Crystal  Symmetry  Functional  Bulk modulus [GPa]
Sc₇Pd₃H₅  P6₃mc  ML-r2SCAN  94